Within ML-r²SCAN, hexagonal LiBe4SbO7 (P6_3mc) is found to have a max. thickness-mode k² of 0.16 %.

tetragonal IAlSnS4 (I-4) was studied in ML-r²SCAN, where its max. thickness-mode k² equals 0.93 %.